Estimates for ideal, clean interfaces

| Compound | Method | Remark | Work of separation [J/m²] |
|---|---|---|---|
| P6222 NbSi2(0001) on Fm-3m Rb2S(111) | surrogate r2SCAN+rVV10 | this method failed a lab check: work of separation | 0.47 |
| Pc Ag2ZnSiS4(010) on P-3m1 Nd2O3(0001) | surrogate r2SCAN+rVV10 | - | 0.91 |
| P6/mmm LaGa$_2$(0001) with a Pnma TiB(001) overlayer | surrogate r2SCAN+rVV10 | - | 3.08 |
| Im$\bar{3}$m Na(100) with a Pm$\bar{3}$n Nb$_3$Sn(100) overlayer | surrogate r2SCAN+rVV10 | - | 1.18 |
| P6/mmm YbSi$_2$(10$\bar{1}$1) with a P6$_3$/mmc Ta$_2$GaC(0001) overlayer | surrogate r2SCAN+rVV10 | - | 3.74 |
| P6/mmm ThIr$_5$(10$\bar{1}$0) with a Pnma ZrPtGe(001) overlayer | surrogate r2SCAN+rVV10 | - | 3.92 |
| Pna2$_1$ CdP$_2$(100) with a P6$_3$/mmc Ta$_2$GaC(0001) overlayer | surrogate r2SCAN+rVV10 | this method failed a lab check: work of separation | 2.46 |
| P6$_3$/mmc Cd(0001) with a P$\bar{6}$m2 TaN(11$\bar{2}$0) overlayer | surrogate r2SCAN+rVV10 | - | 1.92 |
| R$\bar{3}$m CdCN$_2$(11$\bar{2}$0) with an I4/mcm Nb$_5$Si$_3$(100) overlayer | surrogate r2SCAN+rVV10 | this method failed a lab check: work of separation | 1.92 |
| Pnma Ru$_4$Si$_3$(010) with a P6/mmm LaZn$_5$(10$\bar{1}$0) overlayer | surrogate r2SCAN+rVV10 | - | 2.78 |
| P6$_3$/mmc Pr(0001) with a Pbam Ru$_5$Si$_3$(010) overlayer | surrogate r2SCAN+rVV10 | - | 3.68 |
| P4$_2$/mnm RuO$_2$(110) with a Fm$\bar{3}$m NiSi$_2$(110) overlayer | surrogate r2SCAN+rVV10 | - | 2.43 |
| R$\bar{3}$ Mo$_3$Te$_4$(01$\bar{1}$2) with a Fm$\bar{3}$m Pt(111) overlayer | surrogate r2SCAN+rVV10 | - | 1.51 |
| Im$\bar{3}$m Ta(111) with a P6/mmm HfB$_2$(10$\bar{1}$1) overlayer | surrogate r2SCAN+rVV10 | - | 4.33 |
| I4$_1$/a SrMoO$_4$(101) with a P6/mmm BaAg$_5$(11$\bar{2}$1) overlayer | surrogate r2SCAN+rVV10 | this method failed a lab check: work of separation | 0.78 |
| Cmcm CaTi$_2$O$_4$(001) with a Cmcm NiB(110) overlayer | surrogate r2SCAN+rVV10 | - | 2.01 |
| I4/mmm TiGa$_3$(101) with an I4/mmm In(110) overlayer | surrogate r2SCAN+rVV10 | - | 1.83 |
| Pmmn RuB$_2$(110) with a P4$_2$/mnm IrO$_2$(100) overlayer | surrogate r2SCAN+rVV10 | - | 3.41 |
| Ce(001)/SrMoO$_4$(001) interface | surrogate r2SCAN+rVV10 | this method failed a lab check: a work of adhesion's change between two substrates | 1.39 |
| R$\bar{3}$m RbLuO$_2$(0001) with a P6$_3$/mmc Zn(0001) overlayer | surrogate r2SCAN+rVV10 | this method failed a lab check: work of separation | 0.4 |
| P63/mmc PdTe(10-10) on F-43m GaAs(110) | surrogate r2SCAN+rVV10 | this method failed a lab check: work of separation | 0.96 |
| P6$_3$/mmc Tc(10$\bar{1}$1) with a Fm$\bar{3}$m TaC(100) overlayer | surrogate r2SCAN+rVV10 | - | 3.95 |
| P63/mmc NbSe2(0001) on P4bm Ba2TiSi2O8(110) | surrogate r2SCAN+rVV10 | this method failed a lab check: work of separation | 0.6 |
| Pm$\bar{3}$m MgAu(100) with a C2/m CoGe(001) overlayer | surrogate r2SCAN+rVV10 | - | 2.73 |
| La(111)/MoSi$_2$(101) interface | surrogate r2SCAN+rVV10 | this method has passed no lab check, and failed one on pairs that react | 3.15 |
| Pd(001)/OsO$_2$(110) interface | surrogate r2SCAN+rVV10 | this method has passed no lab check, and failed one on pairs that react | 2.06 |
| Pa$\bar{3}$ MgTe$_2$(100) with a Fm$\bar{3}$m Pt(111) overlayer | surrogate r2SCAN+rVV10 | this method failed a lab check: work of separation | 1.89 |
| K(110)/KCl(001) interface | surrogate r2SCAN+rVV10 | this method failed a lab check: a work of adhesion's change between two substrates | 0.21 |
| I$\bar{4}$2d CuAlSe$_2$(101) with a P2$_1$2$_1$2 Pd$_7$Se$_4$(010) overlayer | surrogate r2SCAN+rVV10 | this method failed a lab check: work of separation | 1.05 |
| P6$_3$mc AlN(10$\bar{1}$0) with a P6$_3$/mmc Na$_3$As(10$\bar{1}$0) overlayer | surrogate r2SCAN+rVV10 | - | 1.1 |
| Zn(0001) on VSi-ended V3Si(001) (A15 structure) | surrogate r2SCAN+rVV10 | this method has passed no lab check, and failed one on pairs that react | 2.75 |
| Cmcm Ca$_3$VN$_3$(010) with a P$\bar{4}$2$_1$c Pd$_4$S(100) overlayer | surrogate r2SCAN+rVV10 | this method failed a lab check: work of separation | 1.94 |